crystal & symmetry & case & method & remark & result \\
\hline
a-Si0.53W0.47O0.8N1.11 & - & - & ML-r2SCAN+rVV10 & a learned potential made the glass & mass per unit volume 5.95 g cm⁻³ \\
rock salt-structured NaCl(110)/Ta(110) interface & - & - & ML-r2SCAN+rVV10 with HSE06 band edges & - & Ec − EF at the interface 1.73 eV \\
a-La0.35Y0.34Si0.31O1.01N0.43 & - & - & ML-r²SCAN & a learned potential made the glass & formation energy per atom -2.87 eV/atom \\
V2ZnC & P63/mmc & Zn migration by the vacancy mechanism, path: the easiest & ML-r2SCAN on a learned potential's paths & - & E_mig 0.50 eV \\
P-3m1 Ti2O(0001) on R-3m MgAl2Se4(0001) & - & - & ML-r2SCAN+rVV10 & this method failed a lab check & interface separation energy 1.24 J m⁻² \\
Li2MnSi4Te10 & P-1 & - & ML-r²SCAN & - & E_form -0.34 eV/atom \\
CdC2O4 & P21/c & - & ML-r²SCAN & - & bulk elastic modulus 54 GPa \\
CaFe2Ge4O12 & C2, monoclinic & - & ML-r2SCAN+U and HSE06 & - & total (electronic + ionic) dielectric constant 11.1 \\